{"formula": "hexagonal lanthanum(III) phosphate", "xc": "ML-r2SCAN", "maximum squared thickness-shear coupling factor [%]": 0.0}
{"formula": "CaAg2S4", "sg": "P-1", "xc": "ML-r²SCAN shifted to the HSE06 gap", "birefringence at a wavelength of 589 nm": 0.98}
{"formula": "RbNaPtP2", "sg": "P-4, tetragonal", "xc": "ML-r²SCAN with spin–orbit coupling", "r2SCAN Eg w/ SOC [eV]": 0.59}
{"formula": "Y2Ir3Si5", "sg": "Ibam, orthorhombic", "xc": "ML-r2SCAN", "largest principal plasma frequency [eV]": 2.82}
{"formula": "ZnHfN2", "sg": "P6_3/mmc, hexagonal", "xc": "ML-r2SCAN", "e⁻ polaron binding energy [meV]": 92}
{"formula": "LaSc2As3", "sg": "P-3m1, trigonal", "xc": "ML-r2SCAN", "reflectance (λ = 450 nm) [%]": 38.7}
{"formula": "lithium tetraiodozincate (Li2ZnI4)", "sg": "I-42m, tetragonal", "xc": "ML-r²SCAN+rVV10", "mean phonon frequency [cm-1]": 138}
{"formula": "Ca3Ga2(SeO3)6", "sg": "P1, triclinic", "xc": "ML-r²SCAN and HSE06", "refr. index": 1.80}